ML estimates for real and hypothetical materials

compound, space group, method, lowest plasma frequency [eV]
Hf2CuAu6, C2/m, ML-r2SCAN meta-GGA, 3.53
YCuNiC, P-4m2, ML-r2SCAN meta-GGA, 2.60